Learned estimates of DFT results for materials that may not exist (not simulated directly):

Compound; Method; Interface energy [J m-2]
titanium monosilicide contact to InGaAs2(001); ML-r2SCAN; 0.73
SrSi on BP(001); ML-r2SCAN; 0.16
aluminum contact to diamond(110); ML-r2SCAN; 3.21
niobium diboride contact to SiGe(110); ML-r2SCAN; 1.24